Neural-network predictions for known or invented materials (not simulated directly)

ScMgSn (space group #194) was studied in ML-r2SCAN, where its ΔEf equals -0.46 eV atom⁻¹.
Within ML-HSE06 + SOC, Al0.3125Ga0.6875As/AlAs0.875Sb0.125 on GaAs(110) (remark: this method failed a lab check) is found to have a barrier height for electrons going from the first layer to the second layer of -0.25 eV.
Within ML-r2SCAN+rVV10 with HSE06 band edges, Im-3m Ta(100) on Pnna SnWO4(010) (remark: this method failed a lab check) is found to have an Ec − EF at the interface of 0.04 eV.
Within ML-r2SCAN, a (21-31) slab of Sc₃O₃N (space group #176) is found to have an IP of 4.82 eV.
A (111) slab of TlLa₃O₆ (space group #206) was studied in an ML model of the study of adsorption in HSE06 (starting from r2SCAN's structures), where its ΔE_C* (HSE06) equals 3.94 eV.
non-crystalline As₂₁Sb₆₉Se₁₀ was studied in ML-r2SCAN+D3 (remark: a learned potential made the glass), where its formation energy equals 0.00 eV atom⁻¹.
a PbSn₀.₅Ti₀.₅O₃/strontium titanate heterostructure on a (001) Sr₀.₅Pb₀.₅SnO₃ substrate was studied in an ML model of a dielectric-dependent hybrid + SOC (remark: this method failed a lab check), where its barrier height for holes going from the first layer to the second layer equals 0.37 eV.
the orthorhombic LaAsTe(001)/tetragonal Zr₃GeO₈(101) interface was studied in ML-r2SCAN+rVV10 with HSE06 band edges, where its barrier height for holes going from the film to the substrate equals 4.00 eV.
Within ML-r2SCAN, a dilute solid solution of mercury in Hf (space group #194) is found to have an E_sol relative to the pure solute element of -0.10 eV.
amorphous Si82Ni10Ti8 oxide was studied in ML-r2SCAN (remark: a learned potential made the glass), where its static dielectric constant equals 4.53.
Within ML-r2SCAN, Ge₁₃Te₁₀S₃ (space group #146) is found to have an εs of 92.
Sr₇AgAl₂Ni₆O₂₄ (space group #35) was studied in ML-HSE06, where its estimated E_gap equals 0.79 eV.